ML-r2SCAN gives a-InGeSe (atomic ratio In:Ge:Se = 4:17:79) (remark: a learned potential made the glass) a dielectric constant κ (static) of 9.